According to ML-DFT (r2SCAN), Zn₆AgCa₂ (Fm3̄m) has a predicted VBM–CBM gap of 0.00 eV. According to ML-DFT (r2SCAN), Ga₃PdSr₂ (Pmm2) has a predicted VBM–CBM gap of 0.00 eV. According to ML-DFT (r2SCAN), Zr₄Li₃NaN₁₂ (R3̄m) has a predicted VBM–CBM gap of 0.00 eV. At the ML-r²SCAN+rVV10 level, YbPtBi (F-43m) shows a predicted VBM–CBM gap of 0.00 eV. According to ML-r²SCAN+rVV10, FeScSiSe₂S₃ (P3m1) has a predicted VBM–CBM gap of 0.09 eV. According to ML-DFT (r2SCAN), As₂HfAu₉ (R3̄m) has a predicted VBM–CBM gap of 0.00 eV. At the ML-DFT (r2SCAN) level, PtZnGa₂ (P4/mmm) shows a predicted VBM–CBM gap of 0.00 eV. According to ML-DFT (r2SCAN), ZnOsCoTi (F4̄3m) has a predicted VBM–CBM gap of 0.00 eV. At the ML-r²SCAN+rVV10 level, GaThSiAsO₈ (P4̄) shows a predicted VBM–CBM gap of 4.34 eV. At the ML-r²SCAN+rVV10 level, Ca₂Sr₃As₂Se₂ (P3̄m1) shows a predicted VBM–CBM gap of 1.50 eV. According to ML-r²SCAN+rVV10, Pt₃CGa (P2/m) has a predicted VBM–CBM gap of 0.00 eV. At the ML-DFT (r2SCAN) level, ordered Sc₀.₅Ga₀.₅N (Cmm2) shows a predicted VBM–CBM gap of 2.67 eV.